Rough figures, taken from calculations and perturbed at random.

Within approximate DFT (r2SCAN), the energy change on moving the impurity from bulk silicon to the interface for an interfacial Pb_Ge or Pb_Si defect in the Ge/Si(110) heterostructure (1.59 x 10^14 cm^-2) comes to about -0.10 eV.
Applied to an interfacial Sb_Ge or Sb_Si defect in the Si₀.₅Ge₀.₅/Si(111) heterostructure (0.65 x 10^14 cm^-2) (remark: the alloy is an ordered stand-in), approximate DFT (r2SCAN) gives the E_seg (relative to bulk Si₀.₅Ge₀.₅) as -0.03 eV.
The E_seg (relative to bulk Si₀.₅Ge₀.₅) for In in place of Ge or Si at the interface of Si0.5Ge0.5 on Ge(001) (0.78×10¹⁴ per cm²) (remark: the alloy is an ordered stand-in), according to approximate DFT (r2SCAN), is about -0.10 eV.
Checked the approximate DFT (r2SCAN) energy change on moving the impurity from bulk silicon to the interface for Br_i at the Si₀.₇₅Ge₀.₂₅/Si(110) heterointerface (1.19 x 10^14 cm^-2) (remark: another sort of site lies lower; the alloy is an ordered stand-in) and got about -0.02 eV.
The energy change on moving the impurity from bulk silicon to the interface obtained with approximate DFT (r2SCAN) for zinc occupying the silicon site at the interface of GaP grown on (001)-oriented silicon (0.84 x 10^14 cm^-2) is about -1.32 eV.
With approximate DFT (r2SCAN), the E_seg (relative to bulk GaSb) for the InAs/GaSb(001) heterostructure with an interfacial Ga atom replaced by B (0.66 x 10^14 cm^-2) is 0.04 eV.
Note on the In-for-Al or In-for-Ga substitution at the heterointerface of AlAs on (001)-oriented GaAs (0.78 x 10^14 cm^-2): E_seg (relative to bulk GaAs) with approximate DFT (r2SCAN) is 0.0 eV.
Going by approximate DFT (r2SCAN), the E_seg (relative to bulk GaN) for interstitial Cu at the Al₀.₂₅Ga₀.₇₅N/GaN(0001) interface (2.85 x 10^14 cm^-2) should be about -0.1 eV.
With exchange and correlation described by approximate hybrid DFT (HSE06), the E_seg (relative to bulk Si₀.₇₅Ge₀.₂₅) for S in place of Ge or Si at the interface of Si on Si0.75Ge0.25(001) (1.66×10¹⁴ per cm²) (remark: the alloy is an ordered stand-in) is 0.0 eV.
Applied to the Cd-for-Ga or Cd-for-In substitution at the heterointerface of In₀.₅Ga₀.₅As on (001)-oriented InP (0.72 x 10^14 cm^-2), approximate DFT (r2SCAN) gives the E_seg (relative to bulk InP) as about -0.18 eV.
The predicted energy change on moving the impurity from bulk silicon to the interface for an interfacial Be_Ge or Be_Si defect in the Ge/Si(001) heterostructure (1.69 x 10^14 cm^-2), using approximate hybrid DFT (HSE06), is -1.16 eV.
Evaluating the E_seg (relative to bulk In₀.₅Ga₀.₅P) for substitutional B on the Al, Ga or In site at the In₀.₅Al₀.₅P/In₀.₅Ga₀.₅P(001) heterointerface (0.78 x 10^14 cm^-2) with approximate DFT (r2SCAN) gives 0.00 eV.
